Values estimated by a neural network for possibly hypothetical materials

Within ML-DFT (r2SCAN), Mn2Rh2Te (C2/m) is found to have a magnetization M of 0.00 Bohr magnetons per atom.

monoclinic Sc$_3$Zr$_3$Hf$_8$N$_{14}$ (C2/c) was studied in ML-DFT (r2SCAN), where its magnetization M equals 0.00 Bohr magnetons per atom.

Within ML-DFT (r2SCAN), Ta2Re2N3 (R-3m) is found to have a magnetization M of 0.00 Bohr magnetons per atom.

Within ML-r2SCAN+U, KAl2CoO5 (Immm) is found to have a magnetization M of 0.00 Bohr magnetons per atom.

Within ML-DFT (r2SCAN), monoclinic Mo$_6$ZrRb$_8$O$_{24}$ (C2/m) is found to have a magnetization M of 0.00 Bohr magnetons per atom.

rhombohedral GeO$_3$ (R3c) was studied in ML-r2SCAN+rVV10, where its magnetization M equals 0.00 Bohr magnetons per atom.

Within ML-HSE06+D3, trigonal Pr$_2$GeCl$_2$ (P$\bar{3}$m1) (remark: 4f moments left out) is found to have a magnetization M of 0.00 Bohr magnetons per atom.

Within ML-DFT (r2SCAN), trigonal Ti$_9$SiS$_{16}$ (P$\bar{3}$m1) is found to have a magnetization M of 0.00 Bohr magnetons per atom.

Within ML-DFT (r2SCAN), orthorhombic TiErF$_7$ (Pnma) (remark: 4f moments left out) is found to have a magnetization M of 0.00 Bohr magnetons per atom.

Within ML-r2SCAN+rVV10, cubic GaLa (Pm$\bar{3}$m) is found to have a magnetization M of 0.00 Bohr magnetons per atom.

cubic Au$_2$YNdO$_4$ (I$\bar{4}$3m) was studied in ML-hybrid DFT (HSE06) (remark: 4f moments left out), where its magnetization M equals 0.00 Bohr magnetons per atom.

Sr2CaLa6Po12 (Cc) was studied in ML-r2SCAN+rVV10, where its magnetization M equals 0.00 Bohr magnetons per atom.

cubic Rh$_{16}$V$_6$Ge$_7$ (Fm$\bar{3}$m) was studied in ML-DFT (r2SCAN), where its magnetization M equals 0.00 Bohr magnetons per atom.

monoclinic Ir$_2$NiCo (C2/m) was studied in ML-DFT (r2SCAN), where its magnetization M equals 0.86 Bohr magnetons per atom.

Within ML-r2SCAN+rVV10, orthorhombic Hf$_2$S$_5$ (Imm2) is found to have a magnetization M of 0.00 Bohr magnetons per atom.

Within ML-DFT (r2SCAN), tetragonal ZnBaSb$_2$ (I4/mmm) is found to have a magnetization M of 0.00 Bohr magnetons per atom.